Estimates, from a fitted model

Columns: ML-estimated highest phonon frequency [cm-1]; ML-estimated bulk modulus [GPa]
Ni2 Sb5 Yb4 is 200, 76
Gd1 Ni6 O20 V5 is 910, 130
Sr2H6Fe is 1700, 53
H6 K2 O6 Pt1 is 2500, 38
Y2MgRuO6 is 690, 160
B4 Dy3 O12 Tb1 (R32, no. 155) is 1300, 160
Mn2Ga2O5 is 670, 170
Au1 Cl6 Cs2 Li1 is 360, 16
CPO2NH2 is 2900, 16
Ca0.6Sr0.4Bi2O4 is 650, 38
Dy8 Rh16 Si30 is 440, 160
Co1 Eu1 O3 is 630, 180
Cr5 Fe5 O21 Sr6 is 720, 130
Sr0.2Y0.8Ga3B4O12 is 1400, 170
CdMoSe4 is 340, 28
FeP2H6NO8 is 3000, 38
La1 Ru1 S3 (Pnma, no. 62) is 360, 100
Bi2Te2.7O0.3 is 210, 39
Cs1.4Zn0.9V0.6F6 is 640, 32
Ba1 Ir6 is 220, 210
Ga1 N3 Ti4 is 590, 220
Au1 Cl7 S1 (P-1, no. 2) is 580, 9
Pb2CuTeO6 is 750, 100
Mn3 Sn2 Te6 is 200, 28
Cd1 Cl8 Li6 is 300, 28
Ge1 Hf4 P3 is 370, 160
TaSi1.9Ga0.1 is 430, 190
Ag3 Bi2 O7 P1 is 940, 60
C1 K2 O10 Rb2 W2 is 1400, 38
Cu3 Li1 Mn2 O8 is 720, 120
Ca1 K2 O6 Pd2 is 630, 74
As4 Ge1 Te3 V1 is 300, 41